A fitted model's guesses for known or invented materials.

At the ML-HSE06 + spin-orbit coupling level, GaN/InN on Al0.4375Ga0.5625N(0001) (remark: this method failed a lab check) shows a hole barrier from the first layer into the second of -0.9 eV.

According to ML-r²SCAN, YSiSb [F-43m, cubic] has a hole mass of 0.4 m_e.

According to ML-r²SCAN, BaIrAl<sub>3</sub> [P-3m1, trigonal] has a plasma frequency of 3.1 eV.

At the ML-r2SCAN with HSE06 band edges level, GaSb(110) with a ScGa overlayer (remark: this method failed a lab check) shows an electron barrier of 0.2 eV.

According to an ML model of the study of adsorption in HSE06 (starting from r2SCAN's structures), the (001) face of Y<sub>3</sub>TaBW [P2<sub>1</sub>/m, monoclinic] has an adsorption energy of F by HSE06 of -3.0 eV.

At the ML-r²SCAN level, the Ta_Mo–Mo_Ta double antisite in TaMo<sub>2</sub> [Fmmm, orthorhombic] (charge: 0) shows an energy to exchange two nearby atoms of 0.1 eV.

According to ML-r²SCAN, α-Ga<sub>2</sub>O<sub>3</sub>(0001) with a W<sub>5</sub>Si<sub>3</sub> overlayer has an interface energy of 0.5 J/m².

According to ML-HSE06, Li<sub>2</sub>MnTl<sub>2</sub>Co<sub>2</sub>O<sub>9</sub> [R3m, rhombohedral] has a predicted band gap of 2.1 eV.

According to ML-r2SCAN+rVV10, amorphous lanthanum tellurium oxide (La<sub>0.6</sub>Te<sub>0.4</sub>O<sub>1.7</sub>) (remark: a learned potential made the glass) has a density of 5.8 g/cm³.

At the ML-r2SCAN with HSE06's shift level, Ca-Hf-Ge metallic glass (33 at.% Hf and 19 at.% Ge, balance Ca) (remark: a learned potential made the glass; this method failed a lab check) shows a predicted Tauc gap of 2.2 eV.

At the ML-r²SCAN level, La4RuPt3 [Pmm2] shows a plasma frequency of 4.0 eV.

At the ML-HSE06 level, a Br substitutional on Se in SrCuScSe<sub>3</sub> [P2<sub>1</sub>/m, monoclinic] (remark: further charges may be stable) shows a transition level above valence band (+1/0) of 1.3 eV.

At the ML-r²SCAN level, BaPbTi2O6 [R3m] (remark: without LO-TO splitting) shows a highest zone-center phonon of 768 cm-1.

At the ML-r2SCAN with HSE06's shift level, a-ZrAlON (25 at.% Zr, 16 at.% Al, 28.9 at.% O and 30.1 at.% N) (remark: a learned potential made the glass; this method failed a lab check) shows a predicted Tauc gap of 3.3 eV.

According to ML-r²SCAN, the (001) surface of CsUTaO6 [Imma] has an ionization potential of 5.0 eV.

At the ML-HSE06 level, In<sub>4</sub>Fe<sub>2</sub>Sb<sub>2</sub>WO<sub>14</sub> [Pmn2<sub>1</sub>, orthorhombic] shows an electronic permittivity of 4.9.

According to ML-r²SCAN, La<sub>2</sub>Hf<sub>3</sub>Ti<sub>3</sub>O<sub>15</sub> [Fd-3m, cubic] has a predicted band gap of 3.4 eV.

At the ML-r²SCAN level, ScGe3N5 [P21/m] shows an electron effective mass of 0.5 m_e.

According to ML-r²SCAN, the (112) face of Mg<sub>9</sub>W<sub>12</sub>(OH)<sub>2</sub>S<sub>24</sub>Br<sub>16</sub> [C2, monoclinic] has a surface energy of 0.5 J/m2.

According to ML-r2SCAN with HSE06 band edges, a Ho substitutional on Zn in ordered inverse spinel dizinc titanate (remark: further charges may be stable; 4f levels left out) has a transition level above valence band (+1/0) of 3.7 eV.

According to ML-r2SCAN+rVV10, FeCuAl [P4/nmm] has a shear modulus of 64 GPa.

According to ML-HSE06, KCu<sub>3</sub>F<sub>6</sub> [Cmmm, orthorhombic] has a predicted band gap of 0.0 eV.

At the ML-r²SCAN level, Ca2AsCl [Pmmn] (remark: without LO-TO splitting) shows a highest zone-center phonon of 248 cm-1.

According to ML-r²SCAN, Fr<sub>7</sub>K<sub>2</sub>Cu<sub>9</sub>As<sub>6</sub> [P4/n, tetragonal] has a predicted band gap of 1.2 eV.

According to ML-r²SCAN, AuTa/SiO<sub>2</sub> (remark: a learned potential made the glass; this method failed a lab check) has an effective work function of 4.3 eV.

At the ML-r2SCAN+rVV10 with HSE06 band edges level, a tetragonal MoO<sub>2</sub>(100) contact on rhombohedral Sb<sub>2</sub>Te<sub>3</sub>(0001) (remark: this method failed a lab check) shows an electron barrier of 0.4 eV.

At the ML-r2SCAN+U level, SnVO<sub>4</sub> [P-1, triclinic] shows a hole mass of 6 m_e.

At the ML-r2SCAN+rVV10 level, the (100) face of ordered BaGe<sub>0.5</sub>Si<sub>0.5</sub> [Amm2, orthorhombic] shows a surface energy of 0.5 J/m2.

According to ML-r²SCAN, the (10-10) face of FeZn<sub>3</sub> [P6<sub>3</sub>/mmc, hexagonal] has a work function of 4.5 eV.

According to ML-r²SCAN, CaLa3GaIr6Au11 [P4/mmm] has a shear modulus of 40 GPa.

According to ML-HSE06, BaCaMg<sub>2</sub>F<sub>8</sub> [I-4, tetragonal] has an electronic permittivity of 2.0.

At the ML-r2SCAN+rVV10 level, Fm-3m CaO(100) on R-3m Bi2Te3(0001) (remark: this method failed a lab check) shows a work of separation of 0.3 J/m².